Predictions of a model fitted to DFT (not calculations).

Within ML-r²SCAN, a neutral oxygen-site vacancy (V_O) in CsK₂AlO₃ in C2/m, monoclinic (O-rich) is found to have an energy of formation of 6.0 eV. amorphous GaLaO3 on GaN was studied in ML-r²SCAN with hybrid band edges (remark: a learned potential made the glass; this method failed a lab check), where its band offset CBM(GaLaO₃) − CBM(GaN) equals 1.3 eV. Within ML-HSE, ZrMo₆S₈ in P4/mmm, tetragonal is found to have an estimated E_gap of 0.0 eV. Within ML-r²SCAN, a-GeH (atomic ratio Ge:H = 58:42, density 2.115 g/cm³) (remark: a learned potential made the glass) is found to have an ε(0) of 16. Within ML-r²SCAN+rVV10 with HSE06 band edges, Fe(110) in contact with YPO₄(100) is found to have a barrier height ΦBn of 3.5 eV. ZrInBi in I4/mmm, tetragonal was studied in ML-r²SCAN+rVV10, where its estimated E_gap equals 0.0 eV. Bi₂Ta₆O₁₉ in P6₃/mcm, hexagonal was studied in ML-r²SCAN, where its ωp equals 1.4 eV. In2GaCuP2S9 in P4mm was studied in ML-r²SCAN+rVV10, where its isotropic average of the lattice thermal conductivity tensor at room temperature without isotopic disorder (phonon Boltzmann equation, r2SCAN meta-GGA) equals 1.3 W m-1 K-1.